{"compound": "Na3Cu3As2", "space_group": "R-3m", "method": "ML-HSE06 hybrid DFT", "Δn": 0.713}
{"compound": "trigonal CaZrWO6", "space_group": "P-31c", "method": "ML-r2SCAN meta-GGA", "Δn": 0.316}
{"compound": "InAl(LaO3)2", "space_group": "R-3", "method": "ML-r2SCAN meta-GGA", "Δn": 0.048}
{"compound": "triclinic BaZn2AgF8", "space_group": "P1", "method": "ML-r²SCAN and HSE06", "Δn": 0.113}
{"compound": "monoclinic Sr2Cu2HfS5", "space_group": "C2/m", "method": "ML-PBE0, of the electrons alone, at long wavelengths", "Δn": 0.317}
{"compound": "In2Be2TiO7", "space_group": "P-421m", "method": "ML-r2SCAN meta-GGA", "Δn": 0.066}
{"compound": "orthorhombic perovskite YInO3", "method": "ML-r²SCAN+U and HSE06", "Δn": 0.043}
{"compound": "tetragonal SrZn3S4", "space_group": "I-42m", "method": "ML-r²SCAN, of the electrons alone, at long wavelengths", "Δn": 0.052}
{"compound": "monoclinic K7PbI3O3", "space_group": "P2_1", "method": "ML-r²SCAN and r²SCAN+rVV10", "Δn": 0.029}
{"compound": "rhombohedral LiMgHfO3", "space_group": "R3c", "method": "ML-HSE06, of the electrons alone, at long wavelengths", "Δn": 0.234}
{"compound": "monoclinic SnCoP2O7", "space_group": "C2", "method": "ML-r²SCAN+U and HSE06", "Δn": 0.046}
{"compound": "orthorhombic In3(PO4)2(OH)2", "space_group": "Pbcn", "method": "ML-HSE06 hybrid DFT", "Δn": 0.030}
{"compound": "trigonal CaSe2O6F2", "space_group": "P-3", "method": "ML-HSE06 hybrid DFT", "Δn": 0.066}
{"compound": "monoclinic Al2Si2O7", "space_group": "C2/m", "method": "ML-HSE06 hybrid DFT", "Δn": 0.031}
{"compound": "monoclinic NaHo(CO3)2", "space_group": "C2/c", "method": "ML-HSE06 hybrid DFT", "Δn": 0.142}
{"compound": "trigonal LiNiInF6", "space_group": "P-31c", "method": "ML-r²SCAN+U and HSE06", "Δn": 0.019}